Predictions of a model fitted to DFT for real and hypothetical materials

Compound & Space group & Case & Theory & Result \\
\hline
KNa4Si10BiAs5 & P21/c & temperature: 300 & ML-r²SCAN & average lattice thermal conductivity κL at 300 K without isotope scattering (Boltzmann transport equation, r2SCAN) 0.9 W/(m·K) \\
TlInSbPO8 & R3, No. 146 & at 300 K & ML-r²SCAN+U & κ_lat without phonon-isotope scattering 5 W/(m·K) \\
Si4H7C4 & C2/c, No. 15 & at 300 K & ML-r²SCAN & κ_lat without phonon-isotope scattering 4 W/(m·K) \\
Nd3Bi8Se3I3O22 & P4/mmm, No. 123 & at 300 K & ML-r²SCAN & κ_lat without phonon-isotope scattering 1.3 W/(m·K) \\
Zn3PN & Pm-3m, No. 221 & - & ML-r²SCAN & average lattice thermal conductivity κL at 300 K without isotope scattering (Boltzmann transport equation, r2SCAN) 2.8 W/(m·K) \\
Mg3Ga2P4 & C2/c, No. 15 & at 300 K & ML-r²SCAN & κ_lat without phonon-isotope scattering 1.9 W/(m·K) \\
Ca2In3SbF10 & R3, No. 146 & at 300 K & ML-r²SCAN & κ_lat without phonon-isotope scattering 0.7 W/(m·K) \\
Cd2SnO4 (cadmium stannate) & I-42m, No. 121 & - & ML-r²SCAN+rVV10 & average lattice thermal conductivity κL at 300 K without isotope scattering (Boltzmann transport equation, r2SCAN) 6 W/(m·K) \\
ordered inverse spinel magnesium orthotitanate & - & - & ML-r²SCAN & average lattice thermal conductivity κL at 300 K without isotope scattering (Boltzmann transport equation, r2SCAN) 13 W/(m·K) \\
Fr2RbBa3As9 & C2/m, No. 12 & temperature: 300 & ML-r²SCAN+rVV10 & average lattice thermal conductivity κL at 300 K without isotope scattering (Boltzmann transport equation, r2SCAN) 0.5 W/(m·K) \\
CaMg3Zr3Zn2O12 & P-1 & at 300 K & ML-r²SCAN & κ_lat without phonon-isotope scattering 4 W/(m·K) \\
CuZn2BS4 & Pmn21, No. 31 & temperature: 300 & ML-r²SCAN & average lattice thermal conductivity κL at 300 K without isotope scattering (Boltzmann transport equation, r2SCAN) 9 W/(m·K) \\